# A fitted model's guesses (not calculations)

ML-r2SCAN+rVV10 gives Hf0.72Lu0.19Al0.09Ox glass (remark: a learned potential made the glass) a modulus of elasticity of 144 GPa.
ML-r2SCAN+rVV10 gives SiNH glass (atomic ratio Si:N:H = 22:8:70, density 2.091 g/cm³) (remark: a learned potential made the glass) a modulus of elasticity of 78 GPa.
ML-r2SCAN predicts that non-crystalline Fe0.76P0.19Hf0.05 (remark: a learned potential made the glass; the modulus is about 15% above a fully relaxed glass's) has a modulus of elasticity of 146 GPa.
ML-r2SCAN+rVV10 predicts that amorphous La88Zr12 oxide (remark: a learned potential made the glass) has a modulus of elasticity of 82 GPa.
ML-r2SCAN+rVV10 predicts that Mo0.51Si0.49 glass (density 2.722 g/cm³) (remark: a learned potential made the glass) has a modulus of elasticity of 225 GPa.
ML-r2SCAN+rVV10 gives AlLuLaOx glass (Al:Lu:La = 63:27:10) (remark: a learned potential made the glass) a modulus of elasticity of 121 GPa.
ML-r2SCAN+rVV10 gives amorphous Al13In8Se79 (remark: a learned potential made the glass) a modulus of elasticity of 20 GPa.
ML-r2SCAN+rVV10 predicts that Zr0.72P0.2Mg0.05B0.03Ox glass (remark: a learned potential made the glass) has a modulus of elasticity of 110 GPa.
ML-r2SCAN+rVV10 gives germanium yttrium calcium oxynitride glass (Ge0.6Y0.31Ca0.09O0.636N0.746) (remark: a learned potential made the glass) a modulus of elasticity of 108 GPa.
ML-r2SCAN+rVV10 gives amorphous Ge46Sb24Se30 (remark: a learned potential made the glass) a modulus of elasticity of 39 GPa.
ML-r2SCAN+rVV10 predicts that amorphous Zn47Ga23Sb20W10 oxide (remark: a learned potential made the glass) has a modulus of elasticity of 90 GPa.
ML-r2SCAN+rVV10 predicts that amorphous Zn62In17Y12Sn9 oxide (remark: a learned potential made the glass) has a modulus of elasticity of 103 GPa.